Surrogate-model predictions

We ran ML-HSE06 on a H interstitial next to an extra, interstitial H atom in zinc-blende GaAs and found that its charge-conserving binding energy for H_i(-1) + H_i(+1) → H_i–H_i(0) is 1.89 eV.
We ran ML-HSE06 on a complex of Re replacing a Mo atom and Si on the Mo site in 2H-MoS2 and found that its neutral-state association energy is 1.05 eV.
When Ge occupying one Zn site in the first coordination shell of one Se atom in place of a host O atom in wurtzite ZnO is calculated with ML-estimated HSE06, the binding energy for all-neutral constituents is 0.25 eV.
We ran ML-predicted HSE06 on the first-neighbour pair formed by In occupying one Ga site and the Co_i defect in wurtzite GaN and found that its binding energy (positive if they attract) (In_Ga(0) + Co_i(+3) → In_Ga–Co_i(+3)) is -0.01 eV.
When a nearest-neighbor pair of interstitial Be and Zn in place of one Ge atom in quartz-type GeO2 is calculated with estimated HSE06, the binding energy for Zn_Ge(-1) + Be_i(+2) → Zn_Ge–Be_i(+1) is 2.88 eV.
When tin on the zinc site paired with a lithium interstitial in InGaZnO4 in P2/m (an ordered alloy) is calculated with ML-estimated HSE06, the complex binding energy with E_F at mid-gap is -0.72 eV.
We ran surrogate HSE06 on Zn at a Ge site next to a H interstitial in diamond-cubic Ge and found that its binding energy (positive if they attract) (between neutral defects) is 1.77 eV.
When a complex of a Re atom occupying a B site and a Cr_i interstitial in cubic BAs in F-43m is calculated with ML-HSE06, the energy released by the reaction Re_B(0) + Cr_i(0) → Re_B–Cr_i(0) is 0.97 eV.